Estimated by a model fitted to DFT

In0.5Ga0.5As, with In and Ga in alternate (001) planes (the real alloy is mostly random), K on Ga's site next to K on In's site / estimated HSE06 (remark: shallow levels aren't counted) / thermodynamic -1/-2 level above the valence band: 0.43 eV
wurtzite AlN [P63mc], Hf on Al's site next to I on N's site / ML-predicted HSE06 (remark: shallow levels aren't counted) / transition level above valence band (+3/+2): 3.28 eV
wurtzite GaN, complex of substitutional Sc on the Ga sublattice and an O interstitial / ML-estimated HSE06 (remark: shallow levels aren't counted) / energy of the 0/-2 transition above the valence band top: 2.49 eV
bulk 2H-MoS2, one Mg atom in place of a host Mo atom paired with one S atom in an interstitial position at nearest-neighbour distance / surrogate HSE06 (remark: shallow levels aren't counted) / transition level above valence band (+1/0): 0.23 eV
bixbyite In2O3 [Ia-3], nearest-neighbour pair of C on the O sublattice and S occupying one O site / ML-HSE06 (remark: shallow levels aren't counted) / thermodynamic charge transition level (+8/+6) from the valence band: 0.38 eV
monoclinic ZrO2, Cl at a site normally held by O paired with the Na interstitial at nearest-neighbour distance / surrogate HSE06 (remark: shallow levels aren't counted) / position of the +1/0 level above the VBM: 4.74 eV
zircon-type HfSiO4, Zr at a site normally held by Hf next to substitutional Si on the Hf site / estimated HSE06 (remark: shallow levels aren't counted) / +2/+1 charge-state transition energy above the VBM: 0.32 eV
polar orthorhombic HfO2, extra Na atom between lattice sites immediately neighbouring substitutional Y on the Hf site / ML-predicted HSE06 (remark: shallow levels aren't counted) / +1/0 level relative to the VBM: 0.44 eV
HfZrO4 [Pc], substitutional Si on the Zr site in the first coordination shell of C occupying one Zr site, an ordered alloy / ML-estimated HSE06 (remark: shallow levels aren't counted) / thermodynamic charge transition level (-4/-5) from the valence band: 5.33 eV
zircon, ZrSiO4, Be-on-Zr substitution and substitutional P on the Si site side by side / ML-HSE06 (remark: shallow levels aren't counted) / transition level above valence band (0/-1): 1 eV
alpha-quartz SiO2 [P3221], nitrogen substituting for oxygen paired with an oxygen atom occupying a silicon site / ML-predicted HSE06 (remark: shallow levels aren't counted) / +1/0 level relative to the VBM: 2.54 eV
cubic BN, C_N-F_i pair / ML-predicted HSE06 (remark: shallow levels aren't counted) / +1/0 charge-state transition energy above the VBM: 0.38 eV